Estimates, from a fitted model

Columns: ML-estimated c lattice parameter [ångströms]; ML-estimated Debye θ [K]; ML-estimated tensile modulus [GPa]; ML-estimated incompressibility [GPa]
Fe₂Hg₅ (P4/mbm, #127): 3.95, 146, 58, 71
PrBaPO (P4/nmm, #129): 15.1, 263, 83, 64
Ta₀.₃₃Ti₂.₆₇AlC₂ (P6₃/mmc, #194): 20.7, 681, 299, 170
P4/nmm Tb0.17BaY0.83Mn2O5: 8.5, 415, 163, 120
Ce₀.₁Nd₀.₉ (P6₃/mmc, #194): 12.3, 152, 41.2, 32
LuGe₂ (P6/mmm, #191): 5.6, 268, 109, 80
NaSmO₂ (R-3m, #166): 15.9, 407, 130, 90
YEuV₂O₈ (I4₁/amd, #141): 6.2, 415, 130, 130
Nd₃Fe₂₉Ge₄B₁₀ (P4/nmm, #129): 6.1, 462, 220, 170
P3221 Li4TeBr2O3: 7.9, 252, 39.0, 27
Co₁₀P₁₇ (P-4c2, #116): 7.0, 659, 295, 170
Zr₃.₂Ti₁.₈Cu₀.₉₅₃Sn₃ (P6₃/mcm, #193): 5.2, 324, 162, 110
CsLuO₂ (R-3m, #166): 19.7, 293, 127, 90
Eu₀.₉₉Bi₀.₀₁VO₄ (I4₁/amd, #141): 6.2, 380, 125, 120
BaAsPO (P6₃mc, #186): 9.6, 238, 59, 45
Ce₂Mn₃Ga₉Si₇ (P-6, #174): 7.0, 378, 155, 100